Surrogate-model predictions

Pa-3 PdSb2(100) on Fm-3m TaN(100) by ML-estimated r2SCAN+rVV10 → separation work 1.25 J/m^2
dimolybdenum nitride (001)/niobium(100) interface by ML-estimated r2SCAN+rVV10 → separation work 3.94 J/m^2
Cu3Al(100)/thallium antimony telluride (0001) interface by ML-estimated r2SCAN+rVV10 (remark: this method failed a lab check: work of separation) → separation work 0.61 J/m^2
LaGa2(0001)/zirconium(0001) interface by ML-estimated r2SCAN+rVV10 → separation work 3.34 J/m^2
scandium monosilicide (001)/pentatitanium trisilicide (0001) interface by ML-estimated r2SCAN+rVV10 → separation work 2.99 J/m^2
rhodium(111)/CaMg2Sb2(0001) interface by ML-estimated r2SCAN+rVV10 (remark: this method failed a lab check: work of separation) → separation work 2.19 J/m^2
LuIr2(111)/tetragonal germanium dioxide (101) interface by ML-estimated r2SCAN+rVV10 (remark: this method failed a lab check: work of separation) → separation work 3.54 J/m^2
P6/mmm CoSn(0001) on Pa-3 PdSb2(111) by ML-estimated r2SCAN+rVV10 → separation work 2.83 J/m^2
Sn(100) on O-ended PtCoO2(01−11) (delafossite structure) by ML-estimated r2SCAN+rVV10 (remark: this method has passed no lab check, and failed one on pairs that react) → ideal work of separation (W_sep) 1.89 J/m^2
P63/mmc Zr2N2S(0001) on F-43m SiC(111)B by ML-estimated r2SCAN+rVV10 → separation work 1.59 J/m^2
titanium aluminide (101) in contact with Nb-terminated aluminium diboride-type niobium diboride (0001) by ML-estimated r2SCAN+rVV10 (remark: this method has passed no lab check, and failed one on pairs that react) → ideal work of separation (W_sep) 4.51 J/m^2
Ccce AuSn4(010) on Pm-3m BaNbO3(100) by ML-estimated r2SCAN+rVV10 → separation work 1.11 J/m^2
LaCd(111)/tantalum disulfide (0001) interface by ML-estimated r2SCAN+rVV10 → separation work 2.21 J/m^2
Im-3m V(100) on Fd-3m ZrMo2(110) by ML-estimated r2SCAN+rVV10 → separation work 4.88 J/m^2
holmium arsenide (100)/copper germanium selenide (010) interface by ML-estimated r2SCAN+rVV10 (remark: this method failed a lab check: work of separation) → separation work 0.97 J/m^2
molybdenum diphosphide (111)/gold(100) interface by ML-estimated r2SCAN+rVV10 → separation work 2.22 J/m^2
tantalum digermanide (0001)/TiTc(100) interface by ML-estimated r2SCAN+rVV10 → separation work 4.6 J/m^2
CaGeN2(001)/CaMg2Sb2(0001) interface by ML-estimated r2SCAN+rVV10 → separation work 1.39 J/m^2
Ti(0001) on N-ended Ti3AlN(111) (antiperovskite structure) by ML-estimated r2SCAN+rVV10 (remark: this method has passed no lab check, and failed one on pairs that react) → ideal work of separation (W_sep) 4.52 J/m^2
Ta4N5(100)/LaAsTe(100) interface by ML-estimated r2SCAN+rVV10 (remark: this method failed a lab check: work of separation) → separation work 1.32 J/m^2
R-3m Y2C(10-14) on I-42d ZnGeP2(110) by ML-estimated r2SCAN+rVV10 (remark: this method failed a lab check: work of separation) → separation work 1.98 J/m^2
TaNi3(001)/Co2MnAl(100) interface by ML-estimated r2SCAN+rVV10 → separation work 4.5 J/m^2
platinum(100)/PZT 50/50 (110) [perovskite (100)] interface by ML-estimated r2SCAN+rVV10 (remark: this method failed a lab check: work of separation) → separation work 1.58 J/m^2
palladium diarsenide (110)/Nb5Te4(100) interface by ML-estimated r2SCAN+rVV10 → separation work 0.69 J/m^2
tetragonal molybdenum dioxide (001)/copper diselenide (010) interface by ML-estimated r2SCAN+rVV10 → separation work 1.01 J/m^2
TiIr3(100)/lead bromide (001) interface by ML-estimated r2SCAN+rVV10 (remark: this method failed a lab check: work of separation) → separation work 1.47 J/m^2
Pnnm CrB4(001) on I-42m V3S(101) by ML-estimated r2SCAN+rVV10 → separation work 4.46 J/m^2
PtSn2(110)/gold(100) interface by ML-estimated r2SCAN+rVV10 → separation work 1.91 J/m^2
boron(11-20)/praseodymium oxytelluride (101) interface by ML-estimated r2SCAN+rVV10 → separation work 1.44 J/m^2
manganese(II) fluoride (110)/silicon carbide (110) [F-43m] interface by ML-estimated r2SCAN+rVV10 → separation work 1.97 J/m^2
erbium(0001)/zinc rhodium oxide (110) interface by ML-estimated r2SCAN+rVV10 (remark: this method failed a lab check: work of separation) → separation work 5.84 J/m^2
Ir(001) on Nb-ended Nb2AlC(0001) (211 MAX structure) by ML-estimated r2SCAN+rVV10 (remark: this method has passed no lab check, and failed one on pairs that react) → ideal work of separation (W_sep) 7.04 J/m^2